Machine-learning estimates, not calculations

| Crystal | Space group | System | Method | Result |
|---|---|---|---|---|
| B1 MgO | - | Hf on the Mg sublattice directly beside S occupying one O site | ML-estimated HSE06 | fixed-charge binding energy for Hf_Mg(+2) + S_O(0) → Hf_Mg–S_O(+2) 0.07 eV |
| Si-I | - | P in place of one Si atom paired with a Si_i interstitial | surrogate HSE06 | charge-neutral pair binding energy 1.24 eV |
| monoclinic HfO2 | - | C_i defect next to F at a site normally held by O | ML-predicted HSE06 | pair binding energy for a Fermi level at mid-gap -0.06 eV |
| zinc-blende CdTe | F-43m | N at a site normally held by Te and one Hf atom in place of a host Cd atom side by side | ML-predicted HSE06 | neutral complex dissociation energy 2.29 eV |
| 4H-SiC | P63mc | Sr_Si substitution beside substitutional chlorine on the silicon sublattice | ML-predicted HSE06 | energy gain upon Cl_Si(+1) + Sr_Si(-1) → Cl_Si–Sr_Si(0) 2.31 eV |
| zinc-blende GaAs | F-43m | nearest-neighbour configuration of N at a site normally held by As and Br substituting for As | estimated HSE06 | binding energy (positive if they attract) (between neutral defects) 0.3 eV |
| wurtzite ZnO | - | nearest-neighbor pair of an extra, interstitial Mn atom and substitutional Sc on the Zn sublattice | estimated HSE06 | binding energy of the complex formed via Sc_Zn(+1) + Mn_i(0) + e⁻ → Sc_Zn–Mn_i(0) 0.21 eV |
| quartz (SiO2) | P3221 | interstitial N atom adjacent to the N interstitial | estimated HSE06 | E_B (neutral) 2.9 eV |
| alpha-Al2O3 | R-3c | complex of interstitial Cu and the Nb-on-Al substitution at nearest-neighbour separation | ML-predicted HSE06 | binding energy of the complex formed via Nb_Al(+2) + Cu_i(+2) → Nb_Al–Cu_i(+4) -1.27 eV |
| crystalline InGaZnO4, with Ga and Zn ordered in rows | - | Re at a site normally held by Ga adjacent to In substituting for O | estimated HSE06 | binding energy of the neutral pair 2.3 eV |
| diamond-cubic Ge | - | first-neighbour pair formed by B occupying one Ge site and the O_Ge substitutional defect | ML-HSE06 | binding energy in the neutral charge state 0.73 eV |
| wurtzite GaN | P63mc | Zr on Ga's site next to interstitial H | ML-HSE06 | binding energy for all-neutral constituents 1.94 eV |
| monoclinic Ga2O3 | - | Mg on Ga's site next to interstitial Ga | ML-HSE06 | neutral binding energy 4.17 eV |
| A-type La2O3 | - | single Se atom replacing O paired with one Ti atom in place of a host La atom at nearest-neighbour distance | estimated HSE06 | complex binding energy with E_F at mid-gap 0.99 eV |
| monoclinic ZrO2 | - | 1NN complex of one Y atom in place of a host Zr atom with Sn on the Zr sublattice | ML-estimated HSE06 | binding energy (positive if they attract) (between neutral defects) 0.29 eV |
| bixbyite In2O3 | Ia-3 | single Mn interstitial in the first coordination shell of the Cu-on-In substitution | surrogate HSE06 | energy lowering upon pairing, Cu_In(-1) + Mn_i(+2) → Cu_In–Mn_i(+1) 3.26 eV |
| zinc-blende ZnS | - | niobium in place of one zinc atom beside carbon at a sulfur site | surrogate HSE06 | energy lowering upon pairing, C_S(-1) + Nb_Zn(+1) → C_S–Nb_Zn(0) 1.06 eV |
| cuprite Cu2O | - | Ca on Cu's site next to Ge on Cu's site | ML-estimated HSE06 | stabilization energy of the pair in Ca_Cu(+1) + Ge_Cu(+1) → Ca_Cu–Ge_Cu(+2) -0.25 eV |
| 2H-AlN | - | Ca on the Al site next to La in place of one Al atom | ML-estimated HSE06 | Fermi-level-dependent binding energy at the conduction band's bottom -0.03 eV |
| quartz-type GeO2 | - | Sb_Ge-K_i pair | ML-estimated HSE06 | binding energy (Fermi level at mid-gap) -0.66 eV |
| rutile TiO2 | P42/mnm | Co_i interstitial beside Ag in place of one Ti atom | estimated HSE06 | binding energy of the +3 complex 0.46 eV |
| 2H-MoS2 | P63/mmc | Nb on Mo's site next to interstitial vanadium (V, which isn't a vacancy) | ML-predicted HSE06 hybrid DFT | binding energy (positive if they attract) (Nb_Mo(-1) + vanadium_i(+1) → Nb_Mo–vanadium_i(0)) 0.59 eV |
| bulk hexagonal BN | - | Be on B's site next to interstitial K | ML-predicted HSE06 | binding energy for Be_B(0) + K_i(+1) → Be_B–K_i(+1) 1.08 eV |
| SiGe, ordered as zinc blende (the real alloy is random) | - | Mg-on-Si substitution next to substitutional Sb on the Si site | ML-predicted HSE06 | binding energy (positive if they attract) (Fermi level at the conduction band's bottom) 0.55 eV |
| zinc-blende InP | - | Hf_In-P_In complex | surrogate HSE06 | energy released by the reaction Hf_In(+1) + P_In(+1) → Hf_In–P_In(+2) -0.17 eV |
| 2H-WSe2 | P63/mmc | nearest-neighbour configuration of Ag substituting for W and Br occupying one Se site | surrogate HSE06 | fixed-charge binding energy for Ag_W(0) + Br_Se(+1) → Ag_W–Br_Se(+1) 0.46 eV |